Surrogate-model predictions

| Formula | Method | Ideal work of separation (W_sep) [J/m²] |
|---|---|---|
| Pa-3 PdAs2(111) on Fm-3m Al(100) | ML-r2SCAN+rVV10 | 2.2 |
| P4/mbm Ta3B2(111) on Fm-3m HfN(100) | ML-r2SCAN+rVV10 | 2.9 |
| NbSe2 (0001) [P63/mmc] on top of Zr3Al3C5 (0001) [P63/mmc] | ML-r2SCAN+rVV10 | 2.5 |
| Nd2O3 (0001) [P-3m1] on top of Al4C3 (0001) [R-3m] | ML-r2SCAN+rVV10 | 1 |